# Neural-network predictions for materials that may not exist (not first-principles results)

Within ML-r2SCAN, Ir3V (space group P63/mmc) is found to have a bare plasma frequency ωpl of 4.9 eV.
the hexagonal CdSe(10-10)/YScO3(001) interface was studied in ML-r²SCAN+rVV10 with HSE06 band edges, where its VBO (film − the substrate) equals 1.2 eV.
InAgSe2 (space group I-42d) was studied in ML-HSE06, on the structure from r²SCAN+rVV10, where its electronic contribution to the relative permittivity at the HSE06 level equals 7.3.
Within ML-r²SCAN with HSE06 band edges, the ZnO(000-1)/La interface (remark: this method failed a lab check) is found to have an n-type barrier height of -0.2 eV.
Within ML-r²SCAN with HSE06 band edges, Er3Si5 on BP(110) (remark: this method failed a lab check; 4f levels left out) is found to have an n-type barrier height of 1.4 eV.
Within ML-r²SCAN+rVV10, the CaF2(111)/BaSi2O5(100) interface (remark: this method failed a lab check) is found to have a W_sep of 0.3 J m-2.
the Ag2F(01-11)/BaSnO3(100) contact, fit 3 was studied in ML-r²SCAN+rVV10 with HSE06 band edges (remark: this method failed a lab check), where its n-type barrier height equals 0.2 eV.
the BaCu2O2(100)/hexagonal GaN(10-10) interface, fit 2 was studied in ML-r²SCAN+rVV10 with HSE06 band edges, where its VBO (film − the substrate) equals 0.6 eV.
Within ML-r2SCAN, IrCoSrSi2 (space group I-4m2) is found to have a bare plasma frequency ωpl of 3.7 eV.
PdCuS2 (space group C2/m) was studied in ML-r2SCAN, where its K0 equals 73 GPa.
Within ML-r²SCAN with HSE06's shift, a-Sn0.56As0.25Se0.19 (remark: a learned potential made the glass; this method failed a lab check) is found to have a predicted Tauc gap of 0.3 eV.
Within ML-r2SCAN, CdCoLa4 (space group F-43m) is found to have a predicted band-gap energy of 0.0 eV.
Within ML-r²SCAN+rVV10, Mg(0001) bonded to BAs(110) (remark: this method failed a lab check) is found to have a W_sep of 1.5 J m-2.
the interface of In0.375Ga0.625As0.5625Sb0.4375 with In0.6875Al0.3125As0.1875Sb0.8125, coherently strained to (001)-oriented InAs0.8125Sb0.1875 was studied in ML-HSE06+SOC (remark: this method failed a lab check), where its VBO (first layer − the second layer) equals -0.1 eV.
Within ML-r²SCAN+U, a (100)-oriented C8H14O4 surface (space group P1) is found to have a surface formation energy of 0.1 J m-2.
Within ML-r²SCAN+U, H3Mg(CO3)(PO4) (space group P21/m) is found to have a rigidity modulus of 25 GPa.
Al8Mg4CsP3Te12 (space group I-4) (carriers: holes) was studied in ML-HSE06 with spin-orbit coupling where it matters, averaged at 300 K, over all directions, where its ⟨mh*⟩ (HSE06) equals 1.4 mₑ.
Within ML-G0W0 with spin-orbit coupling, Mn2BaOSe2 (space group Pbam) is found to have a predicted band-gap energy of 2.8 eV.
a (102)-oriented Cr3Zn8AlMn surface (space group P4/mmm) was studied in ML-r2SCAN, where its surface formation energy equals 1.4 J m-2.
AuPt2Sn7Zr2 (space group F-43m) was studied in ML-r2SCAN, where its K0 equals 96 GPa.
a Si channel with an a-Y0.7Hf0.3O1.35 dielectric was studied in ML-r²SCAN with hybrid band edges, after melting in r²SCAN (remark: this method failed a lab check), where its ΔEc (barrier for electrons) equals 1.6 eV.
Within ML-r²SCAN+rVV10 with HSE06 band edges, the Ca3Ti2O7(100)/CuInS2(110) interface, fit 2 is found to have a VBO (film − the substrate) of -2.2 eV.
GaInO3 (space group Cmce) was studied in ML-r2SCAN, where its mean linear CTE at 300 K equals 6 ppm/°C.
amorphous silicon magnesium oxynitride (Mg/(Si+Mg) = 0.23, N/(N+O) = 0.06) was studied in ML-r²SCAN+rVV10 (remark: a learned potential made the glass), where its modulus of elasticity equals 84 GPa.